A fitted model's guesses for materials that may not exist (not simulated directly)

When KBaLaZr₂ReO₉ (P4mm) is calculated with ML-r²SCAN+U, the Young's modulus E is 242 GPa.
When Ag₂HgSiS₄ (I-4) is calculated with ML-DFT (r2SCAN), the Young's modulus E is 41.0 GPa.